Estimated by a model fitted to DFT

| Formula | Space group | System | Theory | Remark | Result |
|---|---|---|---|---|---|
| α-quartz silica | P3221 | Re_Si–Sn_Si pair | surrogate DFT-HSE06 | - | pair binding energy for Fermi level in the middle of the gap (positive means attraction) 0.17 eV |
| 4H-SiC | P63mc | F on C's site next to Sn on Si's site | ML-predicted DFT-HSE06 | shallow levels aren't counted | (+3/+1) charge transition level above the VBM 0.82 eV |
| m-hafnium oxide | - | Fe_Hf–Ti_Hf pair | ML-predicted DFT-HSE06 | shallow levels aren't counted | (+2/+1) charge transition level above the VBM 0.22 eV |
| wurtzite AlN | P63mc | Fe on Al's site next to interstitial Na | estimated DFT-HSE06 | - | pair binding energy for Fe_Al′ + Na_i• + e⁻ → (Fe_Al–Na_i)′ (positive means attraction) 1.09 eV |
| hexagonal gallium nitride | - | Ca_Ga–Cu_i pair | surrogate DFT-HSE06 | - | pair binding energy for Ca_Ga′ + Cu_i• → (Ca_Ga–Cu_i)× (positive means attraction) 0.89 eV |
| beta-gallium oxide | - | Nb_Ga–Ga_i pair | ML-DFT-HSE06 | - | pair binding energy for Nb_Ga× + Ga_i• → (Nb_Ga–Ga_i)• (positive means attraction) 0.68 eV |
| monoclinic ZrO2 | P21/c | interstitial Na next to interstitial vanadium (V, which isn't a vacancy) | ML-estimated DFT-HSE06 | shallow levels aren't counted | (+4/+3) charge transition level above the VBM 2.22 eV |
| zinc-blende cadmium telluride | - | Be_Cd–Ti_Cd pair | surrogate DFT-HSE06 | - | pair binding energy for Be_Cd× + Ti_Cd× → (Be_Cd–Ti_Cd)× (positive means attraction) 0.06 eV |
| monoclinic alumina | C2/m | Ru diffusing interstitially, θ-phase, q = +3 | ML-estimated DFT-HSE06 | - | migration barrier 1.38 eV |
| diamond-cubic Ge | Fd-3m | Al on Ge's site next to interstitial Na | ML-predicted DFT-HSE06 | - | pair binding energy for Fermi level in the middle of the gap (positive means attraction) 0.38 eV |
| B1 magnesium oxide | - | Ga_Mg–Y_Mg pair | ML-DFT-HSE06 | - | pair binding energy for Fermi level at the conduction band minimum (positive means attraction) 0.65 eV |
| hexagonal boron nitride | - | Ta_B–K_i pair | ML-estimated DFT-HSE06 | - | pair binding energy for Ta_B× + K_i• → (Ta_B–K_i)• (positive means attraction) 1.03 eV |
| cubic indium oxide | Ia-3 | Ta diffusing interstitially, bixbyite, q = +4 | estimated DFT-r2SCAN | - | migration barrier 1.81 eV |
| hexagonal tungsten disulfide | P63/mmc | Zr diffusing interstitially, bulk 2H, q = 0 | surrogate DFT-r2SCAN | - | migration barrier 1.6 eV |
| β-silicon nitride | P63/m | Lu_Si–Mn_i pair | surrogate DFT-HSE06 | - | pair binding energy for Lu_Si′ + Mn_i•• → (Lu_Si–Mn_i)• (positive means attraction) 1.77 eV |
| zinc-blende indium phosphide | F-43m | As_P–Cd_In pair | surrogate DFT-HSE06 | shallow levels aren't counted | (0/-1) charge transition level above the VBM 0.18 eV |
| cuprite cuprous oxide | - | Ge_Cu–Ni_i pair | ML-DFT-HSE06 | shallow levels aren't counted | (+1/0) charge transition level below the CBM 0.66 eV |
| 2H-MoS2 | P63/mmc | Be on Mo's site next to K on Mo's site | ML-DFT-HSE06 | shallow levels aren't counted | (0/-1) charge transition level above the VBM 0.35 eV |
| ZB gallium arsenide | - | Ca_Ga–Li_i pair | ML-DFT-HSE06 | - | pair binding energy for Ca_Ga′ + Li_i• → (Ca_Ga–Li_i)× (positive means attraction) 0.43 eV |
| alpha-tin monoxide | - | As_O–F_i pair | surrogate DFT-HSE06 | shallow levels aren't counted | (-1/-2) charge transition level above the VBM 0.51 eV |
| monoclinic ordered Hf0.5Zr0.5O2 | Pc | Re_Hf–Se_O pair, modeled as an ordered alloy | ML-DFT-HSE06 | - | pair binding energy for Re_Hf••• + Se_O•• → (Re_Hf–Se_O)••••• (positive means attraction) -0.37 eV |
| diamond cubic silicon | Fd-3m | V_Si–Co_i pair | estimated DFT-HSE06 | - | pair binding energy for V_Si′′ + Co_i× → (V_Si–Co_i)′′ (positive means attraction) 2.01 eV |
| wurtzite zinc oxide | - | Al_Zn–Ni_i pair | ML-estimated DFT-HSE06 | shallow levels aren't counted | (+3/+2) charge transition level above the VBM 0.35 eV |
| CaF2 | Fm-3m | O on F's site next to Re on Ca's site | surrogate DFT-HSE06 | shallow levels aren't counted | (-1/-2) charge transition level above the VBM 8.65 eV |
| A-lanthanum oxide | - | Be_La–O_i pair | surrogate DFT-HSE06 | shallow levels aren't counted | (0/-1) charge transition level above the VBM 1.38 eV |
| GaP | F-43m | I migration by the vacancy mechanism, zinc-blende, on P's site, paired with a vacancy of P, charge +1 | ML-DFT-r2SCAN | - | migration barrier 3.06 eV |
| BeO | P63mc | Mo migration by the interstitial mechanism, wurtzite, charge +3 | ML-estimated DFT-r2SCAN | - | migration barrier 2.24 eV |
| α-quartz germanium dioxide | P3121 | Mg_Ge–C_i pair | ML-DFT-HSE06 | - | pair binding energy for Mg_Ge′′ + C_i• → (Mg_Ge–C_i)′ (positive means attraction) 2.69 eV |
| tetragonal SrTiO3 | I4/mcm | Mo on Sr's site next to Zr on Sr's site | surrogate DFT-HSE06 | - | pair binding energy for neutral defects (positive means attraction) 0.35 eV |
| tetragonal titanium dioxide | I41/amd | Sn diffusing interstitially, anatase, q = +2 | ML-estimated DFT-HSE06 | - | migration barrier 1.24 eV |
| cubic YAG | Ia-3d | Ge diffusing interstitially, garnet, q = +4 | ML-estimated DFT-r2SCAN | - | migration barrier 1.35 eV |
| cubic diamond (carbon) | - | S_C–K_i pair | estimated DFT-HSE06 | shallow levels aren't counted | (+1/0) charge transition level above the VBM 3.54 eV |